Estimates from a network trained on simulations for possibly hypothetical materials:

C<sub>12</sub>H<sub>26</sub>Br<sub>2</sub>CaN<sub>6</sub>O<sub>8</sub> (space group P-1) was studied in ML-r²SCAN + SOC, where its E<sub>g</sub> (r2SCAN+SOC) equals 4.59 eV.

Within ML-r²SCAN + SOC, ZnSn<sub>2</sub>O<sub>5</sub> (space group Cmcm) is found to have an E<sub>g</sub> (r2SCAN+SOC) of 1.58 eV.

Li<sub>3</sub>TeSe<sub>3</sub>Cl (space group R3m) was studied in ML-r²SCAN + SOC, where its E<sub>g</sub> (r2SCAN+SOC) equals 1.90 eV.

Within ML-r²SCAN + SOC, Fr2KSb3F12 (space group R-3m) is found to have an E<sub>g</sub> (r2SCAN+SOC) of 4.49 eV.

BaCaPCl (space group R3m) was studied in ML-r²SCAN + SOC, where its E<sub>g</sub> (r2SCAN+SOC) equals 1.64 eV.

cubic double perovskite Sr<sub>2</sub>InSbO<sub>6</sub> was studied in ML-r²SCAN + SOC, where its E<sub>g</sub> (r2SCAN+SOC) equals 2.24 eV.

MgGa<sub>2</sub>N<sub>2</sub> (space group R-3m) was studied in ML-r²SCAN + SOC, where its E<sub>g</sub> (r2SCAN+SOC) equals 1.63 eV.

Within ML-r²SCAN + SOC, TlInAs<sub>2</sub>S<sub>6</sub> (space group P-1) is found to have an E<sub>g</sub> (r2SCAN+SOC) of 1.76 eV.

Within ML-r²SCAN + SOC, Rb<sub>10</sub>Na<sub>5</sub>Au<sub>3</sub>O<sub>12</sub> (space group P-1) is found to have an E<sub>g</sub> (r2SCAN+SOC) of 1.97 eV.

NaCsBr4 (space group P2/c) was studied in ML-r²SCAN + SOC, where its E<sub>g</sub> (r2SCAN+SOC) equals 2.08 eV.

Si<sub>13</sub>H<sub>20</sub>BrNO<sub>4</sub> (space group P-1) was studied in ML-r²SCAN + SOC, where its E<sub>g</sub> (r2SCAN+SOC) equals 3.36 eV.

SnTe<sub>2</sub>S<sub>6</sub> (space group C2/m) was studied in ML-r²SCAN + SOC, where its E<sub>g</sub> (r2SCAN+SOC) equals 0.85 eV.

Within ML-r²SCAN + SOC, Ba<sub>2</sub>TiO<sub>4</sub> (barium orthotitanate) (space group Pnma) is found to have an E<sub>g</sub> (r2SCAN+SOC) of 4.80 eV.

C<sub>9</sub>H<sub>8</sub>N<sub>2</sub>S (space group P4<sub>3</sub>) was studied in ML-r²SCAN + SOC, where its E<sub>g</sub> (r2SCAN+SOC) equals 2.73 eV.

SrCa2Zr2V2O12 (space group P-1) was studied in ML-r²SCAN + SOC, where its E<sub>g</sub> (r2SCAN+SOC) equals 2.98 eV.

Within ML-r²SCAN + SOC, C<sub>14</sub>H<sub>10</sub>O<sub>4</sub>Be (space group P-1) is found to have an E<sub>g</sub> (r2SCAN+SOC) of 2.98 eV.

SrCa2BeSiN4 (space group P1) was studied in ML-r²SCAN + SOC, where its E<sub>g</sub> (r2SCAN+SOC) equals 2.72 eV.

Within ML-r²SCAN + SOC, SrTi<sub>4</sub>(SbO<sub>4</sub>)<sub>6</sub> (space group R-3) is found to have an E<sub>g</sub> (r2SCAN+SOC) of 3.18 eV.

Within ML-r²SCAN + SOC, K<sub>3</sub>Na<sub>3</sub>LiP<sub>11</sub>Pd<sub>2</sub> (space group Cmcm) is found to have an E<sub>g</sub> (r2SCAN+SOC) of 1.11 eV.

PrBi<sub>2</sub>CuO<sub>2</sub>S<sub>2</sub> (space group C2/c) was studied in ML-r²SCAN + SOC (remark: 4f levels left out), where its E<sub>g</sub> (r2SCAN+SOC) equals 0.56 eV.

FrSbClF<sub>3</sub> (space group I-42m) was studied in ML-r²SCAN + SOC, where its E<sub>g</sub> (r2SCAN+SOC) equals 4.09 eV.

KBaLaCl<sub>6</sub> (space group P-31c) was studied in ML-r²SCAN + SOC, where its E<sub>g</sub> (r2SCAN+SOC) equals 5.17 eV.

cubic Mg2CeH8 (space group P-43n, no. 218) was studied in ML-r²SCAN + SOC, where its E<sub>g</sub> (r2SCAN+SOC) equals 1.23 eV.

Within ML-r²SCAN + SOC, Si9SnO20 (space group C2/m) is found to have an E<sub>g</sub> (r2SCAN+SOC) of 4.60 eV.

Within ML-r²SCAN + SOC, C<sub>15</sub>H<sub>13</sub>IBr<sub>2</sub>OS (space group P-1) is found to have an E<sub>g</sub> (r2SCAN+SOC) of 2.75 eV.

Cs<sub>2</sub>Li<sub>4</sub>Mg<sub>3</sub>Br<sub>12</sub> (space group R3) was studied in ML-r²SCAN + SOC, where its E<sub>g</sub> (r2SCAN+SOC) equals 4.79 eV.

Within ML-r²SCAN + SOC, Tl<sub>2</sub>UO<sub>6</sub> (space group Immm) is found to have an E<sub>g</sub> (r2SCAN+SOC) of 1.17 eV.

Within ML-r²SCAN + SOC, NaLiMgGe (space group F-43m) is found to have an E<sub>g</sub> (r2SCAN+SOC) of 0.28 eV.

Cs3NaYCu2F13 (space group Fm-3m) was studied in ML-r²SCAN + SOC, where its E<sub>g</sub> (r2SCAN+SOC) equals 1.77 eV.

Within ML-r²SCAN + SOC, SnTbF5 (space group C2/c) (remark: 4f levels left out) is found to have an E<sub>g</sub> (r2SCAN+SOC) of 4.28 eV.

Se<sub>13</sub>H<sub>16</sub>F<sub>3</sub>NO (space group P-1) was studied in ML-r²SCAN + SOC, where its E<sub>g</sub> (r2SCAN+SOC) equals 1.67 eV.

Pr2ScGaO6 (space group P21/c) was studied in ML-r²SCAN + SOC (remark: 4f levels left out), where its E<sub>g</sub> (r2SCAN+SOC) equals 5.05 eV.